ML-r2SCAN gives Tl3PO4 (Imm2) an electronic permittivity of 4.5.

ML-HSE06 gives RaVSi2O7 (I4/mmm) an electronic permittivity of 3.0.

ML-r2SCAN predicts that MgNb2O6 (Pbcn) has an electronic permittivity by r2SCAN of 4.6.

ML-HSE06 gives V2Te2O7F2 (P-1) an electronic permittivity of 4.0.

ML-r2SCAN and r2SCAN+rVV10 predicts that AsSe4 (Cc) has an electronic permittivity of 7.3.

ML-HSE06 gives Ca9Ge2C4O21 (Pmm2) an electronic permittivity of 2.9.

ML-r2SCAN+U and HSE06 predicts that Ca2ZnF6 (P4_2/mnm) has an electronic permittivity of 2.0.

ML-HSE06 predicts that MoNa3N3 (Pc) has an electronic permittivity of 4.4.

ML-HSE06 gives GaZn2AgS4 (I-42m) an electronic permittivity of 5.5.

ML-r2SCANh predicts that SrHf2Ga4Bi24O47 (P21/c) has an electronic permittivity of 5.2.

ML-r2SCAN gives La6Sb2As2Pb3Se18 (I-42d) an electronic permittivity by r2SCAN of 10.

ML-r2SCAN predicts that In2Zn3Ti3N8 (R3m) has an electronic permittivity of 9.

ML-r2SCAN and r2SCAN+rVV10 gives ZnPr4Te4S4 (C2/c) an electronic permittivity of 9.

ML-r2SCAN predicts that SrTi4As6O24 (R-3) has an electronic permittivity of 3.7.

ML-HSE06 predicts that BeLu2O4 (Fd-3m) has an electronic permittivity of 3.6.

ML-r2SCAN predicts that SrSi7N10 (P-1) has an electronic permittivity of 4.0.

ML-r2SCAN and HSE06 predicts that ScDyS3 (Pnma) has an electronic permittivity of 6.7.

ML-r2SCAN predicts that BeS2O7 (P-1) has an electronic permittivity of 2.3.

ML-r2SCAN gives YCu2ScO2Se2 (P4mm) an electronic permittivity of 8.

ML-HSE06 predicts that Mn5B10P4S10N6 (C2/m) has an electronic permittivity of 6.5.

ML-HSE06 gives Y4N2S3 (C2/m) an electronic permittivity of 5.5.

ML-HSE06 gives ZrFe2GeH2O8 (R-3c) an electronic permittivity of 4.1.

ML-r2SCAN gives LaLiS2 (R-3m) an electronic permittivity by r2SCAN of 5.4.

ML-HSE06 gives Ag4O3F9 (C2) an electronic permittivity of 5.8.